Rough figures, taken from calculations and perturbed at random.

According to approximate r²SCAN, the migration barrier height along [0 0 1] for Ag migration by the interstitial mechanism in GeO2 (P42/mnm, rutile, charge +1) equals about 0.39 eV.
In this work, the migration energy barrier Em parallel to the (0 0 1) plane for interstitial Na (Na_i) diffusion in hexagonal La2O3 (P-3m1, +1 charge state) at the approximate HSE06 level is about 1.8 eV.
Within the approximate r²SCAN approximation, the migration energy barrier Em parallel to the (-1 0 2) plane for interstitial Na (Na_i) diffusion in monoclinic ZrO2 (P2_1/c, +1 charge state) takes the value about 1.98 eV.
Within approximate r²SCAN, the migration barrier for 3D percolation for diffusion of Y-site Zn via Y vacancies in bixbyite Y2O3 (Ia-3, -4 charge state) (remark: The guest and the vacancy have formal charges of one sign, so they may repel, and be kept together only by the definition) comes to about 2.3 eV.
As for interstitial Au (Au_i) diffusion in orthorhombic YF3 (Pnma, +3 charge state), the migration barrier for 3D percolation with approximate HSE06 comes out at about 1.68 eV.
For the migration energy barrier Em parallel to the (0 0 1) plane of interstitial Ti (Ti_i) diffusion in hexagonal La2O3 (P-3m1, +4 charge state) (remark: The lowest form's or the saddle's largest moves, in the smaller cell and then in HSE06, add up to over 0.8 Å, so HSE06's value is less sure), approximate r²SCAN yields about 0.81 eV.
The value we adopt for the approximate r²SCAN migration energy barrier Em parallel to the (0 0 1) plane of diffusion of O-site S via O vacancies in hexagonal La2O3 (P-3m1, neutral) (remark: At the highest saddle the closed shell isn't the lowest electronic state; In r2SCAN a state with 2 unpaired electrons is lower at the lowest form or the saddle, and no path was calculated in it) is 2.93 eV.
The migration barrier height along [0 1 0] that approximate r²SCAN assigns to interstitial Zn (Zn_i) diffusion in β-Ga2O3 (C2/m, +2 charge state) is about 0.28 eV.
In approximate HSE06, the migration barrier height along [1 -1 -1] associated with diffusion of O-site N via O vacancies in garnet Y3Al5O12 (Ia-3d, -1 charge state) (remark: At the highest saddle the closed shell isn't the lowest electronic state) is about 3.36 eV.
The approximate HSE06 migration barrier for 3D percolation for interstitial Cl (Cl_i) diffusion in rhombohedral LaAlO3 (R-3c, +1 charge state) is 2.35 eV.
At the approximate r²SCAN level, the migration barrier for 3D percolation for diffusion of O-site N via O vacancies in bixbyite Sc2O3 (Ia-3, +1 charge state) is about 1.54 eV.
The approximate r²SCAN data give the migration barrier for 3D percolation for interstitial Li (Li_i) diffusion in zincblende InP (F-43m, +1 charge state) as 1.05 eV.
At the approximate HSE06 level, the migration barrier for 3D percolation for Pd migration by the interstitial mechanism in Y3Al5O12 (Ia-3d, garnet, charge 0) is about 0.4 eV.
Estimated migration energy barrier Em parallel to the (0 0 1) plane for interstitial As (As_i) diffusion in hexagonal La2O3 (P-3m1, +3 charge state) (remark: The lowest form's or the saddle's largest moves, in the smaller cell and then in HSE06, add up to over 0.8 Å, so HSE06's value is less sure) (approximate r²SCAN): about 2.38 eV.
Question: For interstitial Br (Br_i) diffusion in zincblende BN (F-43m, +1 charge state), what is the migration barrier for 3D percolation in approximate HSE06? Answer: about 5.39 eV.
Entry for interstitial Ca (Ca_i) diffusion in monoclinic ZrO2 (P2_1/c, +2 charge state): approximate r²SCAN migration energy barrier Em parallel to the (-1 0 2) plane = 2.33 eV.
At the approximate HSE06 level, the migration barrier height along [0 1 0] for Ge migration by the interstitial mechanism in Ga2O3 (C2/m, β-phase, charge +2) is about 1.10 eV.
